Source of all values: a machine-learned model estimating the named method's output, not calculations or measurements. Some random noise has been added.

The entry for Al substituting for Si at the interface between Pt3Pb and Si(001) (remark: an idealized interface) records the surrogate r2SCAN interfacial segregation energy as -1.8 eV.
The surrogate r2SCAN data give the dopant segregation energy (positive if the dopant prefers the semiconductor interior to every interface site) for substitutional Zn at the SiGe3(001) face beneath a layer of amorphous SiO2 (remark: an idealized interface; a learned potential made the glass) as about 0.01 eV.
Based on surrogate r2SCAN, the solute segregation energy (energy with the dopant at its preferred interface site less that with it in the semiconductor) for one S atom in an interstitial position in the interfacial region of Hf5Ga3/Si(001) (remark: an idealized interface) is estimated at about -2.8 eV.
Note that the surrogate r2SCAN dopant segregation energy for Bi occupying one Si site at the Si(111) face beneath a layer of YGa6 (relaxed from COD 1523759) (remark: an idealized interface) is -0.89 eV.
Density functional theory with surrogate r2SCAN puts the dopant segregation energy (best interface site relative to the semiconductor interior, negative if the interface is preferred) for substitutional Sb on the Si site at the plane of contact between Re (hcp) and SiGe(110) (remark: an idealized interface) at about -0.93 eV.
Surrogate r2SCAN dopant segregation energy (best interface site relative to the semiconductor interior, negative if the interface is preferred) for an interface between amorphous Y0.9Hf0.1O1.55 and SiGe3(001) containing Al occupying one Si site (remark: an idealized interface; a learned potential made the glass): -0.7 eV.
With the surrogate r2SCAN functional, the minimum segregation energy (interface minus semiconductor interior, at the most favourable site) for the Os/Si(110) interface with a single Al interstitial (remark: an idealized interface) works out to -1.75 eV.
Result for the Ag3Sn/Si(001) interface with the Ag interstitial (remark: an idealized interface), surrogate r2SCAN level, segregation energy: -2.6 eV.
When the Be-on-Si substitution placed at the CoSi-on-SiGe(110) interface (remark: an idealized interface) is treated with surrogate r2SCAN, the interfacial segregation energy (energy at the preferred interface site, taking the semiconductor interior as zero) is about -0.67 eV.
For the dopant segregation energy for the Zn_i defect located at the SiGe(110)/Rh2P (relaxed from COD 1539071) boundary (remark: an idealized interface), the surrogate r2SCAN value is about -2.9 eV.
Turning to a single As atom replacing Si at the boundary between SiGe(110) and a film of Hf5Ga3 (remark: an idealized interface), the surrogate r2SCAN interface segregation energy (lowest-energy interface site minus semiconductor bulk site) amounts to about -1.1 eV.
Based on surrogate r2SCAN, the dopant segregation energy for In substituting for Si at the interface of SiGe(001) with an overlayer of CaGe (CrB type) (remark: an idealized interface) is estimated at about -1.22 eV.
In the case of interstitial Cu sitting between the Pt film and the Si(001) surface (remark: an idealized interface), the interfacial segregation energy from surrogate r2SCAN is about -1.8 eV.
